## AlO4V (P2/c)
ML-r²SCAN+U results
B0: 215 GPa

## IrRuSb2 (Fm-3m)
ML-r²SCAN, from the Fermi surface results
⟨ħω_p⟩: 5.3 eV

## hafnium (Hf) (P63/mmc), isolated Si impurity
ML-DFT-r2SCAN results
E_sol relative to the pure solute element: -0.6 eV

## IrRu3 (R-3m), (Ru_Ir + Ir_Ru) defect complex, charge: 0
ML-DFT-r2SCAN results
energy cost of swapping two nearby atoms: 0.0 eV

## Ca3CuZr2 (P4mm)
ML-DFT-r2SCAN results
ħω_p: 2.5 eV

## Sn3N4 (I-43d)
ML-HSE06 with spin-orbit coupling where it matters, over all directions results
electron band mass: 0.14 m₀

## 1L-arsenene supported on molybdenum (111)
ML-r²SCAN+rVV10 results
work per unit area to rigidly separate the interface: 4.4 J m⁻²

## amorphous GeAlScLaON (17.1 at.% Ge, 9.5 at.% Al, 8.3 at.% Sc, 3 at.% La, 55.2 at.% O and 6.8 at.% N)
an ML model of a learned potential results
density: 4.0 g/cm^3

## CuGaPtRh (Pmmm)
ML-DFT-r2SCAN results
ħω_p: 5.1 eV

## Cd2Se3Zn (Imm2), Li_Zn
ML-DFT-HSE06 results
remark: further charges may be stable
(1-/0) level relative to the valence band maximum: 0.0 eV

## H4N2O10Th6Zn (C2/c)
ML-r²SCAN+rVV10 results
formation energy per atom: -2.9 eV/atom

## Hg2InTi2 (I4/mmm)
ML-DFT-r2SCAN results
formation energy per atom: -0.1 eV/atom

## O6PaSbTe (P312)
ML-r²SCAN+U results
formation energy per atom: -2.1 eV/atom

## titanium aluminide (101) deposited on W-terminated tungsten carbide-type tungsten carbide (0001)
ML-r²SCAN+rVV10 results
remark: this method failed a lab check
ideal work of separation: 4.6 J m⁻²

## largely disordered Si3Tl deposited on a-ZrO2
ML-DFT-r2SCAN results
remark: a learned potential made the glass; this method failed a lab check
effective workfunction Φ_eff: 3.8 eV

## Fe2Ga9Y3 (Immm), (001) slab
ML-DFT-r2SCAN results
specific surface energy: 1.2 J m⁻²

## amorphous Hf84Mo13Sc3 oxynitride with 14% N
ML-r²SCAN+rVV10 results
remark: a learned potential made the glass
modulus of elasticity in tension: 146 GPa

## OSc2Si (Cmcm)
ML-DFT-r2SCAN results
room-temperature resistivity: 55 μΩ cm

## FNSe (R-3m), (0001) slab
ML-r²SCAN+rVV10 results
IP: 7.0 eV

## junction between La0.5Y0.5Al0.75Sc0.25O3 and lanthanum scandate, coherently strained to (001)-oriented Sr0.5Pb0.5TiO3
an ML model of a dielectric-dependent hybrid+SOC results
remark: this method failed a lab check
CBO (LaScO3 relative to La0.5Y0.5Al0.75Sc0.25O3): -0.5 eV

## PtSiS (P213)
ML-r²SCAN+rVV10 results
direction-averaged coefficient of linear thermal expansion (CLTE) at 300 K: 5 ppm/K

## pentatungsten trisilicide (101) [I4/mcm]/zirconium triselenide (001) [P21/m] junction
ML-r²SCAN+rVV10 results
remark: this method failed a lab check
ideal work of separation: 1.7 J m⁻²

## F-43m TiNiSn(110) on I4/mmm Ca4Sb2O(001)
ML-r²SCAN+rVV10 results
remark: this method failed a lab check
ideal work of separation: 1.3 J m⁻²

## F-43m AlP(100) on C2/m BiSe2(10-1)
ML-r²SCAN+rVV10 results
remark: this method failed a lab check
ideal work of separation: 1.6 J m⁻²

## Ag3Al5Ca2 (Cmc21)
ML-DFT-r2SCAN results
formation energy per atom: -0.3 eV/atom

## K3Sb5SnTl (C2)
ML-r²SCAN+rVV10 results
B0: 18 GPa

## NaGaH4·H2O (P21/c), (100) surface, from the bulk band edges
ML-DFT-HSE06 results
IP: 7.3 eV

## amorphous Ti–Se (49 at.% Ti and 51 at.% Se)
ML-r²SCAN+rVV10 results
remark: a learned potential made the glass
E_form: -1.0 eV/atom

## a-Ti0.6Pt0.4O2–gallium nitride interface
ML-r²SCAN with hybrid band edges results
remark: a learned potential made the glass; this method failed a lab check
CBO (barrier for electrons): 0.7 eV

## AgO6SiTe5Zr3 (P3)
ML-r²SCAN+rVV10 results
B0: 48 GPa

## Ni2O7Ra3 (P21)
ML-DFT-r2SCAN results
estimated E_gap: 0.6 eV

## YMg2Sn2 (Cmcm), (130) surface
ML-DFT-r2SCAN results
hydrogen adsorption energy calculated with the r²SCAN functional: -0.3 eV